Compound	Symmetry	Method	Longitudinal e_max [C m⁻²]
Sr4OBr6	P63mc, #186	ML-r²SCAN+rVV10 and r²SCAN	0.17
SrLaMgBO6	Pc, #7	ML-r²SCAN and HSE06	0.34
SnNb2F6	R3m, #160	ML-r²SCAN	0.94
BaBeGeO4	P31c, #159	ML-r²SCAN	0.42
InIrSbO6	P42nm, #102	ML-r²SCAN+U and HSE06	0.13
CsTl3Sn4TeS5	P21, #4	ML-r²SCAN+rVV10 and r²SCAN	0.36
CaCoIrO6	P312	ML-r²SCAN+U and HSE06	0.31
CaZn3SeS3	R3m, #160	ML-r²SCAN+rVV10 and r²SCAN	0.34
KBe2F5	C2, #5	ML-r²SCAN	0.14
NiAs2S6	C2, #5	ML-r²SCAN+rVV10 and HSE06	0.16
AgInSeS4	I-4, #82	ML-r²SCAN	0.28
Y2Mg2GeO7	P-421m, #113	ML-r²SCAN	0.26
MgBe4Te4S	Imm2, #44	ML-r²SCAN+rVV10 and r²SCAN	0.14
Hf7TiN4O10	I4cm, #108	ML-r²SCAN	0.43
SrFeAsO	P63mc, #186	ML-r²SCAN	0.41
Mg2MoO4(TeO3)	P21	ML-r²SCAN	0.48